fcc Au(111) grown on kagome CoSn(10-10) by ML-r2SCAN+rVV10 => contact potential difference 0.9 eV
cubic V3Si(111) grown on cubic NiAl(110) by ML-r2SCAN+rVV10 => contact potential difference -1.0 eV